Estimates for ideal, clean interfaces

When Tl(0001) on ReB2(10−10) (rhenium diboride structure) is calculated with ML-estimated r²SCAN+rVV10 (remark: this method has passed no lab check, and failed one on pairs that react), the W_sep is 2.08 J/m^2. When orthorhombic CaTi2O4(010) on rhombohedral LiPb(11-20) is calculated with ML-estimated r²SCAN+rVV10, the W_sep is 1.28 J/m^2. When tetragonal PdS(110) on cubic SiC2N4(110) is calculated with ML-estimated r²SCAN+rVV10, the W_sep is 1.11 J/m^2. When hexagonal Zr(0001) on orthorhombic Ga(001) is calculated with ML-estimated r²SCAN+rVV10, the W_sep is 3.2 J/m^2. We ran ML-estimated r²SCAN+rVV10 on Pnma CuSbS2(001) on R-3m Cs2O(0001) and found that its W_sep is 0.51 J/m^2. When cubic TmMg(110) on orthorhombic HfSi2(001) is calculated with ML-estimated r²SCAN+rVV10, the W_sep is 2.72 J/m^2. When TiSi2(010) (Cmcm) on rhombohedral TlSbTe2(11-20) is calculated with ML-estimated r²SCAN+rVV10 (remark: this method failed a lab check: work of separation), the W_sep is 1.37 J/m^2. We ran ML-estimated r²SCAN+rVV10 on tetragonal GdVO4(100) on monoclinic V2O5(001) and found that its W_sep is 0.69 J/m^2. When cubic TiRu(111) on cubic PdAs2(111) is calculated with ML-estimated r²SCAN+rVV10, the W_sep is 4.33 J/m^2. We ran ML-estimated r²SCAN+rVV10 on Fm-3m CdF2(110) on Fm-3m PbTe(110) and found that its W_sep is 0.74 J/m^2. We ran ML-estimated r²SCAN+rVV10 on rhombohedral Sb(0001) on cubic YSb(100) and found that its W_sep is 0.48 J/m^2. We ran ML-estimated r²SCAN+rVV10 on cubic Rh(100) on trigonal HfSe2(0001) (remark: this method failed a lab check: work of separation) and found that its W_sep is 1.47 J/m^2. We ran ML-estimated r²SCAN+rVV10 on rhombohedral Ni3S2(21-31) on cubic Ta(110) and found that its W_sep is 3.49 J/m^2. We ran ML-estimated r²SCAN+rVV10 on cubic Cu(110) on cubic Co2MnAl(110) and found that its W_sep is 3.35 J/m^2. We ran ML-estimated r²SCAN+rVV10 on I-42m V3S(101) on Pbcn W2C(010) and found that its W_sep is 5.08 J/m^2. We ran ML-estimated r²SCAN+rVV10 on Pnma Sr2Si(100) on Cmc21 Si2N2O(110) and found that its W_sep is 2.54 J/m^2. We ran ML-estimated r²SCAN+rVV10 on tetragonal Pt2Si(100) on cubic MgSe(100) (remark: this method failed a lab check: work of separation) and found that its W_sep is 0.86 J/m^2. We ran ML-estimated r²SCAN+rVV10 on cubic YZn(110) on trigonal AlPO4(10-10) (remark: this method failed a lab check: work of separation) and found that its W_sep is 1.7 J/m^2. We ran ML-estimated r²SCAN+rVV10 on cubic PbSe(110) on cubic MgSc2S4(110) and found that its W_sep is 0.63 J/m^2. When cubic Pt(110) on cubic Co2MnGe(100) is calculated with ML-estimated r²SCAN+rVV10, the W_sep is 4.9 J/m^2. We ran ML-estimated r²SCAN+rVV10 on orthorhombic BaPbO3(100) on cubic TiPtSn(110) and found that its W_sep is 3.95 J/m^2. When cubic MgAg(111) on cubic PrH2(110) is calculated with ML-estimated r²SCAN+rVV10, the W_sep is 1.39 J/m^2. We ran ML-estimated r²SCAN+rVV10 on hexagonal C(0001) on orthorhombic FeB(110) and found that its W_sep is 0.06 J/m^2. When cubic SrTl(110) on cubic FeRh(100) is calculated with ML-estimated r²SCAN+rVV10, the W_sep is 2.53 J/m^2. We ran ML-estimated r²SCAN+rVV10 on tetragonal BaNb4O6(001) on orthorhombic LaRh(010) and found that its W_sep is 1.51 J/m^2. When tetragonal BaNb4O6(001) on cubic NiAl(110) is calculated with ML-estimated r²SCAN+rVV10, the W_sep is 1.5 J/m^2. We ran ML-estimated r²SCAN+rVV10 on orthorhombic SrHfO3(010) on cubic KZnF3(110) and found that its W_sep is 1.01 J/m^2. We ran ML-estimated r²SCAN+rVV10 on Pnma NdBO3(011) on I4/mmm Li2CN2(101) and found that its W_sep is 0.93 J/m^2. We ran ML-estimated r²SCAN+rVV10 on hexagonal CuS(0001) on tetragonal NbP(101) and found that its W_sep is 2.4 J/m^2. We ran ML-estimated r²SCAN+rVV10 on orthorhombic W2C(010) on rhombohedral SmSI(0001) (remark: this method failed a lab check: work of separation) and found that its W_sep is 0.87 J/m^2. We ran ML-estimated r²SCAN+rVV10 on cubic YMg(100) on cubic ScPd3(110) and found that its W_sep is 4.13 J/m^2. We ran ML-estimated r²SCAN+rVV10 on P4/mmm NbIr(110) on Pnma SrSnO3(010) (remark: this method failed a lab check: work of separation) and found that its W_sep is 3.58 J/m^2.